| Compound | Method | Interface energy [J/m²] |
|---|---|---|
| ScNi₂Ga/GaN(0001̄) Schottky junction | ML-r2SCAN | 0.35 |
| Ti₅Sn₃/AlGaAs₂(001) Schottky junction | ML-r2SCAN | 0.06 |
| PtZn/ZnO(0001) Schottky junction | ML-r2SCAN | 1.29 |
| C₄₉-TiSi₂/CdZnTe₂(110) Schottky junction | ML-r2SCAN | 1.00 |
| NbB₂/3C-SiC(100) Schottky junction | ML-r2SCAN | 2.05 |
| WN on CdSe(0001) | ML-r2SCAN | -0.66 |
| NiAl/Si(111) Schottky junction | ML-r2SCAN | 0.78 |
| MoSi₂/F-terminated diamond(111) Schottky junction | ML-r2SCAN | -3.36 |
| ErSi/β-Ga₂O₃(2̄01) Schottky junction | ML-r2SCAN | -4.66 |
| CoGa₃/Si(111) Schottky junction | ML-r2SCAN | 0.76 |
| HfMo₂/SiGe(110) Schottky junction | ML-r2SCAN | 0.30 |
| ScZn on Cd2SeTe(001) | ML-r2SCAN | -0.80 |
| Y/4H-SiC(0001̄) Schottky junction | ML-r2SCAN | 0.70 |
| Nb₅Si₃/4H-SiC(0001̄) Schottky junction | ML-r2SCAN | 2.45 |
| VGe₂/InGaP₂(001) Schottky junction | ML-r2SCAN | 0.93 |
| HfSn/AlGaN₂(101̄0) Schottky junction | ML-r2SCAN | -0.05 |
| AuPb₂/diamond(100) Schottky junction | ML-r2SCAN | 4.73 |
| Ag3Sn on β-Ga2O3(100) | ML-r2SCAN | 1.18 |
| NbSi₂/diamond(110) Schottky junction | ML-r2SCAN | 4.20 |
| Zr₅Si₃/H-terminated diamond(100) Schottky junction | ML-r2SCAN | 2.10 |
| LaRh2 on 3C-SiC(001) | ML-r2SCAN | 1.09 |
| MgB₂/AlGaSb₂(110) Schottky junction | ML-r2SCAN | 0.87 |
| YGa2 on 3C-SiC(110) | ML-r2SCAN | 2.07 |
| NiGa/AlAs(001) Schottky junction | ML-r2SCAN | 1.04 |
| Sc₃FeC₄/In₂AsP(001) Schottky junction | ML-r2SCAN | -0.45 |
| Cr₃Si/InP(100) Schottky junction | ML-r2SCAN | 1.56 |
| HfB₂/Si(100) Schottky junction | ML-r2SCAN | 2.24 |
| Ir₂Si/β-Ga₂O₃(2̄01) Schottky junction | ML-r2SCAN | 0.92 |
| Ti₂Cu₃/6H-SiC(0001) Schottky junction | ML-r2SCAN | 1.12 |
| Nb₃Ge/ZnO(101̄0) Schottky junction | ML-r2SCAN | 0.19 |
| ZrN/Si(111) Schottky junction, with segregated Al | ML-r2SCAN | 1.28 |
| Ni₃B/CdZnTe₂(001) Schottky junction | ML-r2SCAN | 1.29 |